Estimated by a model fitted to DFT

| Formula | Space group | Case | Functional | Remark | Result |
|---|---|---|---|---|---|
| ZrSiO4 | I41/amd | Ca on Zr's site next to La on Zr's site | ML-HSE06 | shallow levels aren't counted | transition level above valence band (0/-1) 0.69 eV |
| alpha-quartz silicon(IV) oxide | - | (B_Si + Sr_Si) complex | ML-HSE06 | shallow levels aren't counted | transition level above valence band (-2/-3) 5.01 eV |